Estimated by a model fitted to DFT

Formula; Functional; Remark; Work of separation [J/m²]
Ag(100) (Fm-3m) on a LuPd(110) (Pm-3m) substrate; ML-predicted r²SCAN+rVV10; -; 2.48
LaRu2(100) (Fd-3m) on a NaMgF3(101) (Pnma) substrate; ML-predicted r²SCAN+rVV10; this method failed a lab check: work of separation; 0.92
Au(111) on Ga-ended Ti2GaC(0001) (211 MAX structure); ML-predicted r²SCAN+rVV10; this method has passed no lab check, and failed one on pairs that react; 2.59
Mg2SiO4(101) (Pnma) on an AlGaAs2(001) (P-4m2) [zincblende (100)] substrate; ML-predicted r²SCAN+rVV10; -; 1.46